A fitted model's guesses for known or invented materials

Formula; Symmetry; Method; Remark; Top optical phonon [cm-1]
Ca3Y3P3SeS2; P-1; ML-r²SCAN+rVV10; without LO-TO splitting; 321
CaNd2TiPb2O10; R3m; ML-r2SCAN; without LO-TO splitting; 697
V15GaSnP2Pb6O44; P2_1/m; ML-r²SCAN+U; without LO-TO splitting; 1090
ordered Rb1.5Na0.5WO4; Pbca; ML-r2SCAN; without LO-TO splitting; 958